hexagonal Ti₃Al(10-10)/trigonal CaMg₂Bi₂(0001) contact by ML-r²SCAN+rVV10 with HSE06 band edges (remark: this method failed a lab check) → Schottky barrier Φn 0.4 eV
Al₁₈Cr₂Si₃ (I4/mmm, tetragonal) by ML-r2SCAN → E_f 0.0 eV/atom